Machine-learning estimates, not calculations

Formula & Method & Remark & Work of separation per unit area [J m⁻²] \\
\hline
Mo2B (001) [I4/mcm] covered by Pd3Sn (110) [Pm-3m] & ML-r2SCAN+rVV10 & - & 4 \\
Fe3Al2Si4 (010) [Cmcm] covered by TaO2 (101) [P42/mnm] & ML-r2SCAN+rVV10 & - & 2.3 \\
P6/mmm LaCu2(0001) on Pm-3m HfIr3(111) & ML-r2SCAN+rVV10 & - & 3.5 \\
InSe (0001) [R3m] covered by CaAg (001) [Cmcm] & ML-r2SCAN+rVV10 & this method failed a lab check: work of separation & 1 \\